Estimates, from a fitted model

ML-estimated C_12 [GPa]:
HoMn6Si6 85
EuP5Ni4O18 59
K2NaLaCl6 12.9
Fe0.41Re3.59 248
LaCu 39.4
Ti1.86Mn1.14 49.1
K2Ba2BiF9 31.3
KCl0.86Br0.14 7.4
Ni0.86V0.14 166
Ag3Br8Cs4Rb 11.3
NiAu4 (Fm-3m, No. 225) 151
Dy3InC2 46.9
TmRe 93
Sr3N2 42.5
ZnFe2S4 62
Pd0.2Pt0.8 229